{"formula": "Mn₃Nb₆O₁₁", "sg": "No. 164", "xc": "ML-r2SCAN+U", "electron band mass [m₀]": 1.63}
{"formula": "Bi", "sg": "No. 12", "case": "dilute solid solution of silver", "xc": "ML-r2SCAN+rVV10", "solution enthalpy referenced to the pure solute element [eV]": 0.72}
{"formula": "Ta3Mo on amorphous SiO2", "xc": "ML-DFT (r2SCAN)", "remark": "a learned potential made the glass; this method failed a lab check", "gate electrode EWF [eV]": 4.04}
{"formula": "In0.8125Ga0.1875P/Cd0.5625Mg0.4375Te0.75Se0.25 on InP(001)", "xc": "ML-HSE06+SOC", "remark": "this method failed a lab check", "conduction band step from In₀.₈₁₂₅Ga₀.₁₈₇₅P to Cd₀.₅₆₂₅Mg₀.₄₃₇₅Te₀.₇₅Se₀.₂₅ [eV]": 0.54}
{"formula": "AlBe₂F₈K", "sg": "No. 167", "xc": "ML-r2SCAN+U", "electron band mass [m₀]": 0.61}
{"formula": "RhTi on amorphous ZrO2", "xc": "ML-DFT (r2SCAN)", "remark": "a learned potential made the glass; this method failed a lab check", "gate electrode EWF [eV]": 3.95}
{"formula": "S₃SeSnZr", "sg": "No. 36", "case": "300 K", "xc": "ML-r2SCAN+rVV10", "phonon thermal conductivity of the isotopically pure crystal [W m⁻¹ K⁻¹]": 4.9}
{"formula": "MnO₆Te₂", "sg": "No. 14", "xc": "ML-r2SCAN+U", "remark": "without LO-TO splitting", "highest optical phonon frequency at Γ [1/cm]": 767}
{"formula": "ordered Cd₀.₅Zn₀.₅GeP₂", "sg": "No. 82", "case": "300 K", "xc": "ML-r2SCAN+rVV10", "phonon thermal conductivity of the isotopically pure crystal [W m⁻¹ K⁻¹]": 20.6}
{"formula": "amorphous Al₂O₃-MgO-TiO₂ (30.6 mol% TiO₂ and 27.4 mol% Al₂O₃, balance MgO)", "xc": "ML-r2SCAN+rVV10", "remark": "a learned potential made the glass", "density ρ [g/cc]": 3.28}
{"formula": "Sc4Pt2PdAu", "sg": "R-3m", "xc": "ML-DFT (r2SCAN)", "modulus of rigidity (G) [GPa]": 40.8}
{"formula": "As₂GeSY₄", "sg": "No. 10", "xc": "ML-DFT (r2SCAN)", "formation energy per atom [eV per atom]": -1.75}